- GaAl2BO6 (Pna21): ML-r2SCAN r2SCAN high-frequency relative permittivity 3.21
- lanthanum oxysulfide (I4/mmm): ML-HSE06 high-frequency dielectric constant 4.83
- LaSnO2N (Pnma): ML-r2SCAN r2SCAN high-frequency relative permittivity 5.73
- Ti(CN2)2 (Pbcn): ML-r2SCAN high-frequency dielectric constant 6.11
- AlC4O2H4Cl2 (C2/m): ML-r²SCAN+rVV10 and HSE06 high-frequency dielectric constant 2.62
- YNO3 (P63cm): ML-r2SCAN r2SCAN high-frequency relative permittivity 3.21
- SrAu2(Te2O7)2 (C2/c): ML-HSE06 high-frequency dielectric constant 4.30
- Ca4AuSb3 (Fdd2): ML-r2SCAN high-frequency dielectric constant 13.1